Values estimated by a neural network for possibly hypothetical materials

Calculations on Mg3In2Ga2Ge5 (magnesium indium gallium germanide) (#65) with ML-r²SCAN yield a states at the Fermi level of 0.300 per eV per atom.
Calculations on the H(i) defect in CaInF5 (calcium indium fluoride) (#15) (in the growth regime where the defect forms most readily) with ML-r²SCAN with HSE06 band edges (remark: further charges may be stable) yield a formation energy with Fermi level at valence band top (charge +1) of -3.56 eV.
With ML-r²SCAN, we obtain for MnTi2NbN5 (manganese titanium niobium nitride) (#187) a size of the spin polarisation at Fermi level of 0.6 %.
Calculations on Li8MnSe6 (lithium manganese selenide) (#31) with ML-r²SCAN yield a magnetisation of 0.114 T.
Calculations on La5Mn4Fe5O24 (P21/m) with ML-r²SCAN+rVV10 yield a states at Fermi level of 0.097 per eV per atom.
With ML-r²SCAN, we obtain for Mn8Nb4In3Au3N6 (#11) a spin polarisation of current of 10 %.
With ML-r²SCAN+rVV10, we obtain for TiIrPtS5 (titanium iridium platinum sulfide) (#38) a sunlight absorbed by an opaque piece of 62.4 %.
With ML-r²SCAN, we obtain for Sc3Co2Mo (Imma) an interband ε2 (1.25 eV) of 27.8.
With ML-r²SCAN+rVV10, we obtain for Ge13H9MgN5S5 (#2) an elastic constant (C13) of 14 GPa.
Calculations on Ti3TaIr2 intermetallic (#123) with ML-r²SCAN yield an interband ε2 (3 eV) of 18.4.
With ML-r²SCAN, we obtain for lanthanum scandium oxide (#167) a highest longitudinal phonon frequency at gamma of 701 cm-1.
Calculations on Ti6Mn3Ni4Sn4Rh3 (#7) with ML-r²SCAN yield an elastic constant (C13) of 98 GPa.
With ML-r²SCAN, we obtain for MgMn3Au2Te12 (magnesium manganese gold telluride) (#10) a unscreened plasma energy of free electrons of 2.50 eV.
Calculations on Ca3Ag5F12 (P-62m) with ML-r²SCAN yield an elastic constant (C44) of 18.5 GPa.
Calculations on V12WN3 (P2/m) with ML-r²SCAN yield a density of 7.29 g/cm³.
Calculations on Y8Al26Co9W9 intermetallic (#12) with ML-r²SCAN yield a daylight through a 10 nm film of 22.6 %.
Calculations on ScZrPdAu intermetallic (#216) with ML-r²SCAN yield a plasmonic quality −ε1/ε2 at 633 nm of 0.63.
With ML-r²SCAN+U, we obtain for AuVO4 (gold vanadium oxide) (#11) an estimated least direct gap slope with log volume of 0.20 eV.
Calculations on V2Te2O7F2 (#2) with ML-r²SCAN+U+rVV10 and HSE06 yield a reflectance below the gap of 0.114.
With ML-r²SCAN+rVV10, we obtain for La21Ge16Pd3Au32 (#123) a Debye temperature of 191 K.
Calculations on BaCa2(SiO3)2F2 (#63) with ML-r²SCAN yield an ionic permittivity of 6.1.
With ML-r²SCAN+rVV10, we obtain for C13H11N3O2S (#2) an estimated least direct gap with spin-orbit coupling of 2.63 eV.
Calculations on Y3RuIn3Sn2 intermetallic (#189) with ML-r²SCAN yield a lowest plasmon of 13.3 eV.
Calculations on CeFCl2 (P21/m) with ML-r²SCAN+U yield a volume of 22.4 Å³ per atom.